- NbSn4RuO2 (space group R-3m): ML-r2SCAN meta-GGA bulk modulus 92 GPa
- NaCo4FeW2O12 (space group P1): ML-r2SCAN+U bulk modulus 135 GPa